Estimated by a model fitted to DFT

According to ML-predicted DFT-HSE06, the Sc_Mg–Sn_Mg pair in MgO has a binding energy (positive if they attract) (between neutral defects) of 0.58 eV.
At the ML-predicted DFT-HSE06 level, Hf on Si's site next to I on O's site in α-quartz SiO2 (space group P3221) shows a binding energy (positive if they attract) (Hf_Si(0) + I_O(+2) + h⁺ → Hf_Si–I_O(+3)) of 1.71 eV.
At the ML-DFT-HSE06 level, the P_Zr–Va_Zr pair in ordered Hf0.5Zr0.5O2 (space group Pc) (ordered alloy phase) shows a binding energy (positive if they attract) (P_Zr(-3) + v_Zr(-4) → P_Zr–v_Zr(-7)) of -0.89 eV.
According to ML-predicted DFT-HSE06, C on O's site next to F on O's site in rutile SnO2 (space group P42/mnm) has a binding energy (positive if they attract) (between neutral defects) of 1.46 eV.
According to ML-DFT-HSE06, the C_i–F_i pair in diamond (C) has a binding energy (positive if they attract) (C_i(+1) + F_i(-1) → C_i–F_i(0)) of 2.85 eV.
According to ML-predicted DFT-HSE06, Cl on O's site next to Cl on O's site in alpha-quartz GeO2 (space group P3121) has a binding energy (positive if they attract) (Cl_O(0) + Cl_O(+1) → Cl_O–Cl_O(+1)) of 0.36 eV.
At the ML-predicted DFT-HSE06 level, the B_Si–Sn_Si pair in beta-Si3N4 (space group P6_3/m) shows a binding energy (positive if they attract) (B_Si(-1) + Sn_Si(-2) → B_Si–Sn_Si(-3)) of -0.59 eV.
At the estimated DFT-HSE06 level, the Si_As–Ta_Ga pair in GaAs shows a binding energy (positive if they attract) (Si_As(-1) + Ta_Ga(0) → Si_As–Ta_Ga(-1)) of 0.1 eV.
According to estimated DFT-HSE06, the Se_O–Sr_Ce pair in ceria (CeO2) (space group Fm-3m) has a binding energy (positive if they attract) (Se_O(+4) + Sr_Ce(0) → Se_O–Sr_Ce(+4)) of 2.36 eV.
At the ML-predicted DFT-HSE06 level, Cd on Hf's site next to interstitial Cu in monoclinic HfO2 (space group P21/c) shows a binding energy (positive if they attract) (Cd_Hf(-2) + Cu_i(+1) → Cd_Hf–Cu_i(-1)) of 0.96 eV.
According to estimated DFT-HSE06, the Nb_Si–Re_Si pair in zircon-type ZrSiO4 has a binding energy (positive if they attract) (between neutral defects) of 0.63 eV.
At the estimated DFT-HSE06 level, the complex formed by boron replacing carbon and vanadium replacing carbon in 3C-SiC (space group F-43m) shows a binding energy (positive if they attract) (B_C(-1) + vanadium_C(+1) → B_C–vanadium_C(0)) of 0.71 eV.